# Approximate values from a learned model for possibly hypothetical materials (not simulated directly)

With ML-r²SCAN, we obtain for SrCu5 (space group #191) a lowest principal unscreened plasma frequency of 4.95 eV.